Output of a DFT surrogate:

compound; space group; method; Debye temperature [K]
hexagonal Sr2CaSi6; P6/mmm; ML-r2SCAN; 293